# Properties predicted by machine learning for materials that may not exist (not simulated directly)

With ML-r2SCAN, quasi-harmonic to first order, we obtain for Ca1 La1 Ni10 in P6/mmm, No. 191 a r2SCAN-calculated average linear thermal expansivity at T = 300 K of 11.4 ppm/K.
With ML-r2SCAN+rVV10, we obtain for amorphous S57Si43 oxide (remark: a learned potential made the glass) an elastic modulus of 48.6 GPa.
Calculations on Bi1 Ca2 N1 Sn1 in P4/mmm, No. 123 with ML-DFT (r2SCAN) yield an E$_{f}$ of -0.71 eV atom⁻¹.
Calculations on B1 Cu1 La4 in C2/c, No. 15 with ML-DFT (r2SCAN) yield a bare plasma frequency ω$_{pl}$ of 2.20 eV.